1. Ca3Si2Se2 (#8): ML-r2SCAN Poisson's ratio 0.24
2. HfRhIrIn (I-4m2): ML-r2SCAN reflectivity for light of wavelength 633 nm 52 %
3. BNi2Al9 (P6/mmm): ML-r2SCAN ρλ product along the least favorable axis 18 ×10⁻¹⁶ Ω m²
4. W3Ir3Ni6La7 (#71): ML-r2SCAN interband part of Im ε(ω) at a photon energy of 3 eV 17
5. ordered Mg0.5Zn0.5S (#12): ML-r2SCAN elastic constant C11 94 GPa
6. Tc8Sc3Y (#156): ML-r2SCAN interband part of Im ε(ω) at a photon energy of 1 eV 59
7. InCGa2Al (#119): ML-r2SCAN bare intraband plasma frequency ħω_p 4.3 eV
8. YLi2KP2 (#164), Na on the Y site: ML-r2SCAN+rVV10, against HSE06's band edges deepest defect level measured from the nearest band edge 0.39 eV
9. ZrScCuSe4 (#74): ML-r2SCAN ρλ 683 ×10⁻¹⁶ Ω m²
10. C14H12CoN8S2 (#15): ML-r2SCAN+rVV10 E(VB) − E(VB−1) in the spin channel of the valence-band maximum 0.02 eV
11. Be7Zn4SiTe12 (#1): ML-HSEsol predicted min. direct gap 1.7 eV
12. Mg5AuTi6 (#71): ML-r2SCAN ρλ product along the least favorable axis 51 ×10⁻¹⁶ Ω m²
13. Pt3NbSi (#160): ML-r2SCAN elastic constant C33 353 GPa
14. Co10Cu6Ni3Ir5 (P-4m2): ML-r2SCAN interband part of Im ε(ω) at a photon energy of 0.75 eV 70
15. BaAgGa2Al (I-4m2): ML-r2SCAN volume-normalized absorption cross section of a small nanosphere in water (400–700 nm) 15 μm²/μm³
16. Ni2Si (001) grown on MgAl2O4 (100): ML-r2SCAN+rVV10 interface dipole potential -0.7 eV